A fitted model's guesses.

## Bi2MnO4 (space group P4/ncc)
ML-r2SCAN+U results
hole mass: 6.9 m_e

## C38H22Br2S2O6Zn (space group P-1)
ML-r2SCAN+rVV10 results
hole mass: 9.1 m_e

## TeH16S7Cl48 (space group C2/c)
ML-r2SCAN+rVV10 results
hole mass: 10.4 m_e

## Cs2NaSbS4 (space group I-42m)
ML-r2SCAN+rVV10 results
hole mass: 2.92 m_e